At the ML-r²SCAN level, La$_5$Ga$_6$Si$_4$Au$_{10}$ [P4/mmm] shows a lowest plasmon energy ħω_pl of 13.0 eV.

At the ML-r²SCAN level, La$_2$MgPd$_3$P$_4$ [P$\bar{4}$m2] shows a lowest plasmon energy ħω_pl of 15.5 eV.

At the ML-r²SCAN level, Sr2IrS4 [I41/acd] shows a lowest plasmon energy ħω_pl of 2.9 eV.

At the ML-r²SCAN level, VGaMg [P$\bar{6}$m2] shows a lowest plasmon energy ħω_pl of 15.3 eV.